| formula | symmetry | case | functional | remark | result |
|---|---|---|---|---|---|
| Mn$_9$Al$_{30}$Cu$_2$Au$_{16}$ (11-20) surface | P6$_3$/mmc | - | ML-r2SCAN | - | surface energy 1.3 J/m2 |
| Si$_{1-x}$Ge$_x$ (x = 0.3125)/Si$_{1-x}$Ge$_x$ (x = 0.65625) heterostructure on a (001) Si$_{0.75}$Ge$_{0.25}$ substrate | - | - | ML-HSE06 with spin–orbit coupling | this method failed a lab check | electron barrier from the first layer into the second 0.2 eV |
| Er3Si5 on ZnO(000-1) | - | - | ML-r2SCAN | - | interface energy -4.9 J/m² |
| Ta$_2$O$_2$N (0001) surface | P-3 | - | ML-r2SCAN | - | work function 4.6 eV |
| BeMnTeO$_6$ | P312 | - | ML-r²SCAN+U | without LO-TO splitting | highest zone-center phonon 801 cm-1 |
| Zr$_5$Zn$_8$Fe$_4$Cu$_3$Ir$_{10}$ | P4/mmm | - | ML-r2SCAN | - | predicted band gap 0.0 eV |
| TaSn2 | C2/m | - | ML-r2SCAN | - | predicted band gap 0.0 eV |
| trichlorosulfonium tetrachloroaluminate | P1 | - | ML-r²SCAN+rVV10 | - | formation energy -1.0 eV/atom |
| Y$_{23}$AuAl$_{72}$ | P-6m2 | - | ML-r2SCAN | - | formation energy -0.4 eV/atom |
| a-B$_2$O$_3$-Y$_2$O$_3$-HfO$_2$ (29.1 mol% HfO$_2$ and 25.6 mol% Y$_2$O$_3$, balance B$_2$O$_3$) | - | - | ML-r2SCAN | a learned potential made the glass | static dielectric constant 11 |
| Mg2ZrRh3 | P-3m1 | (10-11) surface | ML-r2SCAN | - | work function 3.8 eV |
| Sr$_3$Al$_4$Ga$_2$P$_{12}$ | Fdd2 | Te$_{\mathrm{P}}$, under the most favorable growth conditions for the defect | ML-r²SCAN+rVV10 with HSE06 band edges | further charges may be stable | formation energy with Fermi level in mid gap 1.1 eV |
| Li$_8$Mn$_3$Si$_9$O$_{28}$ | P-1 | - | ML-HSE06, on the structure from r²SCAN+U | - | electronic permittivity 3.1 |
| TiAg$_4$HgTe$_4$S | C2/c | - | ML-HSE06 | - | electronic permittivity 10 |
| K$_2$Al$_2$BiSb | P4/nmm | - | ML-r²SCAN+rVV10 | - | predicted band gap 0.0 eV |
| Nb$_3$NiSi$_2$ (010) surface | Cmcm | - | ML-r2SCAN | - | work function 3.9 eV |